Q: What does ML-DFT (r2SCAN) give for IrCaSi in Ibam?
A: The intraband plasma frequency is 3.58 eV.

Q: What does ML-DFT (r2SCAN) give for SnRu4Co2Sc2 in Pm?
A: The intraband plasma frequency is 2.63 eV.